Calculated results with some random noise added

wurtzite ZnO (space group P63mc), Na on Zn's site next to Na on Zn's site; approximate HSE06 (remark: a level of Na_Zn may be missing); binding energy (positive if they attract) (between neutral defects): 0.18 eV
beta-Ga2O3 (space group C2/m), N on O's site next to Ti on Ga's site; approximate HSE06; binding energy (positive if they attract) (N_O(0) + Ti_Ga(+1) → N_O–Ti_Ga(+1)): -0.27 eV
baddeleyite (ZrO2), La-Y pair (La_Zr–Y_Zr); approximate HSE06; binding energy (positive if they attract) (Fermi level at mid-gap): 0.12 eV
HfZrO4 (space group Pc), C on O's site next to N on O's site, an ordered alloy; approximate HSE06 (remark: a level of C_O–N_O may be missing); binding energy (positive if they attract) (between neutral defects): 3 eV
alpha-Al2O3, F-Zr pair (F_O–Zr_Al); approximate HSE06 (remark: some electrons of F_O–Zr_Al(-3) may be the host's own); binding energy (positive if they attract) (Fermi level at the conduction band's bottom): 2.61 eV
bixbyite In2O3 (space group Ia-3), F on O's site next to interstitial H; approximate HSE06; binding energy (positive if they attract) (between neutral defects): -0.15 eV
monoclinic HfO2 (space group P21/c), In-Cu pair (In_Hf–Cu_i); approximate HSE06; binding energy (positive if they attract) (between neutral defects): 5.29 eV
alpha-quartz SiO2 (space group P3221), Ge-O pair (Ge_Si–O_i); approximate HSE06; binding energy (positive if they attract) (Ge_Si(0) + O_i(+1) → Ge_Si–O_i(+1)): 0.54 eV
α-GaN, Be-Mg pair (Be_Ga–Mg_Ga); approximate HSE06; binding energy (positive if they attract) (Be_Ga(0) + Mg_Ga(-1) → Be_Ga–Mg_Ga(-1)): -0.45 eV
diamond cubic Si, Al-B pair (Al_Si–B_Si); approximate HSE06 (remark: Al_Si–B_Si(0) may not be converged); binding energy (positive if they attract) (between neutral defects): -0.07 eV
wurtzite AlN (space group P63mc), vacancy-H pair (V_N–H_i); approximate HSE06; binding energy (positive if they attract) (between neutral defects): 3.33 eV
2H-WS2 (space group P63/mmc), H-H pair (H_i–H_i); approximate HSE06; binding energy (positive if they attract) (between neutral defects): 3.33 eV